Machine-learning estimates, not calculations

According to ML-predicted r2SCAN, interstitial nickel (Ni(i)) diffusion in bixbyite In2O3 [Ia-3, No. 206] (q=0) has a migration barrier of 0.91 eV.